Properties predicted by machine learning for real and hypothetical materials (not simulated directly).

| formula | space group | system | theory | remark | result |
|---|---|---|---|---|---|
| Mg2Si3Po3O14 | #146 | - | ML-r2SCANh | - | ε_inf 3.80 |
| PbLa10S16(110) surface | #81 | from the bulk band edges | ML-r2SCAN | - | valence band maximum below the vacuum level 4.97 eV |
| Cr | Im-3m | dilute Ti solute | ML-r2SCAN | - | dissolution energy from the elemental solute 0.39 eV |
| Ti3Cu4 contact on 4H-SiC (000-1) | - | - | ML-r2SCAN with HSE06 band edges | this method failed a lab check | n-type barrier height 1.13 eV |
| orthorhombic CaSnO3 (001) covered by TiC (100) | - | - | ML-r2SCAN+rVV10 with HSE06 band edges | this method failed a lab check | n-type barrier height 0.80 eV |
| Mg2ZnWN4 | #31 | Zn self-interstitial (Zn_i) | ML-HSE06 | further charges may be stable | trap level Et − Ev (1+/0) 3.01 eV |
| Y3Ni6Ag2 | #229 | neutral vacancy on the Ni sublattice (VNi), Ni-rich growth conditions | ML-r2SCAN | - | formation enthalpy 1.16 eV |
| ordered GaAs0.75P0.25 | #215 | Mg incorporated on the Ga sublattice (MgGa) | ML-HSE06 | further charges may be stable | trap level Et − Ev (0/1−) 0.04 eV |
| SrP (10-10) covered by Li2AgSb (110) | - | - | ML-r2SCAN+rVV10 with HSE06 band edges | - | ΔEv (Li2AgSb relative to SrP) 0.95 eV |
| SrBe3Si2P6 | #11 | - | ML-r2SCAN | - | bulk modulus K 78 GPa |
| LaCoC(301) surface | #131 | - | ML-r2SCAN | - | electron work function 2.62 eV |
| Zr2Au6Al | #12 | - | ML-r2SCAN | - | E_form -0.53 eV/atom |